{"formula": "MgCoZn2Se4", "sg": "I-42m", "xc": "ML-r2SCAN+rVV10 and r2SCAN", "max. longitudinal piezo coefficient d [pC/N]": 1}
{"formula": "S2Se2WZr", "sg": "P-6m2", "xc": "ML-r2SCAN+U+rVV10 and HSE06", "max. longitudinal piezo coefficient d [pC/N]": 1}
{"formula": "MgSe", "sg": "R3m", "xc": "ML-r2SCAN+rVV10 and r2SCAN", "max. longitudinal piezo coefficient d [pC/N]": 9}
{"formula": "Ag2In2SeTe3", "sg": "Cm", "xc": "ML-r2SCAN+rVV10 and r2SCAN", "max. longitudinal piezo coefficient d [pC/N]": 4}
{"formula": "Au3Cs3HfNiZn", "sg": "P2_1", "xc": "ML-r2SCAN", "max. longitudinal piezo coefficient d [pC/N]": 6}
{"formula": "CdIn2S4", "sg": "P-42m", "xc": "ML-r2SCAN+rVV10 and r2SCAN", "max. longitudinal piezo coefficient d [pC/N]": 8}
{"formula": "Co6S8TaV", "sg": "C2", "xc": "ML-r2SCAN", "max. longitudinal piezo coefficient d [pC/N]": 4}
{"formula": "RbCd(CO3)F", "sg": "P-6c2", "xc": "ML-r2SCAN+U and HSE06", "max. longitudinal piezo coefficient d [pC/N]": 1}
{"formula": "Er9Ga4SO18", "sg": "P21212", "xc": "ML-r2SCAN", "max. longitudinal piezo coefficient d [pC/N]": 2}
{"formula": "Zn2FeNbO6", "sg": "R3", "xc": "ML-r2SCAN+U and HSE06", "max. longitudinal piezo coefficient d [pC/N]": 17}
{"formula": "Ag4ZrTe4", "sg": "I-42m", "xc": "ML-r2SCAN+rVV10 and r2SCAN", "max. longitudinal piezo coefficient d [pC/N]": 5}
{"formula": "AgSc5Se8", "sg": "F-43m", "xc": "ML-r2SCAN", "max. longitudinal piezo coefficient d [pC/N]": 1}
{"formula": "In2Mg3O6", "sg": "R3", "xc": "ML-r2SCAN+rVV10 and r2SCAN", "max. longitudinal piezo coefficient d [pC/N]": 6}
{"formula": "Li2MnFeF6", "sg": "Amm2", "xc": "ML-r2SCAN+U and HSE06", "max. longitudinal piezo coefficient d [pC/N]": 4}
{"formula": "Li8TiP4", "sg": "P42mc", "xc": "ML-r2SCAN", "max. longitudinal piezo coefficient d [pC/N]": 3}
{"formula": "O5PSn", "sg": "P2_12_12_1", "xc": "ML-r2SCAN+U and HSE06", "max. longitudinal piezo coefficient d [pC/N]": 1}
{"formula": "Be3Ge3Mn4O12Se", "sg": "P-43n", "xc": "ML-r2SCAN+U and HSE06", "max. longitudinal piezo coefficient d [pC/N]": 2}
{"formula": "GaInS3SeZn", "sg": "P1", "xc": "ML-r2SCAN", "max. longitudinal piezo coefficient d [pC/N]": 4}
{"formula": "CdMgTe2", "sg": "P-4m2", "xc": "ML-r2SCAN+rVV10 and r2SCAN", "max. longitudinal piezo coefficient d [pC/N]": 4}
{"formula": "FeP4Sb4", "sg": "P1", "xc": "ML-r2SCAN", "max. longitudinal piezo coefficient d [pC/N]": 4}
{"formula": "CaFe4MnO8", "sg": "F-43m", "xc": "ML-r2SCAN+U and HSE06", "max. longitudinal piezo coefficient d [pC/N]": 2}
{"formula": "Li6TaNbSe8", "sg": "F-43m", "xc": "ML-r2SCAN", "max. longitudinal piezo coefficient d [pC/N]": 5}
{"formula": "MgSeTe2Zn2", "sg": "P3m1", "xc": "ML-r2SCAN+rVV10 and r2SCAN", "max. longitudinal piezo coefficient d [pC/N]": 2}
{"formula": "Na2GeS3", "sg": "Cc", "xc": "ML-r2SCAN", "max. longitudinal piezo coefficient d [pC/N]": 17}